## CuAu(101) on W2B(101) (CuAl2 structure)
ML-r²SCAN+rVV10 results
remark: this method failed a lab check
reversible work per unit area to separate the interface into two free surfaces: 3.63 J m⁻²

## KTlRe2O8 (I-4), (112) surface
ML-DFT-r2SCAN results
γ_surf: 0.19 J m⁻²

## (1 0 1)-oriented ScCu4P2 surface (P4_2/mnm, #136)
ML-RPBE results
RPBE adsorption energy of H: -0.24 eV

## Mg2Zr2NiPtZn2 (P-4m2)
ML-DFT-r2SCAN results
ħω_p: 3.18 eV

## Na5YW4O16 (I41/a)
ML-DFT-r2SCAN results
static relative permittivity: 8.0

## Rb2UF8 (I4/mmm, #139), F vacancy (VF)
ML-DFT-HSE06 results
remark: further charges may be stable
charge-state transition level (0/+1) referenced to the VBM: 2.88 eV

## a-ZrO2 covered by HfRu, with 7 O/nm² at the interface
ML-DFT-r2SCAN results
remark: a learned potential made the glass
unrelaxed work of separation: 3.90 J m⁻²

## lead titanate (PbTiO3) (I4/m, #87)
ML-DFT-HSE06 results
predicted energy band gap: 3.49 eV

## (0 0 1)-oriented Na2Al4O7 surface (P-1, #2), from the bulk band edges
ML-DFT-HSE06 results
valence band maximum below the vacuum level: 6.92 eV

## (10-11)-oriented BaZr3 surface (P6_3/mmc, #194)
ML-r²SCAN+rVV10 results
γ_surf: 0.94 J m⁻²

## (1 0 0)-oriented HfZr2Nb4Mo surface (C2/m, #12)
ML-DFT-r2SCAN results
γ_surf: 2.05 J m⁻²

## Pd3Hg5Te (I-4m2, #119)
ML-r²SCAN+rVV10 results
predicted energy band gap: 0.00 eV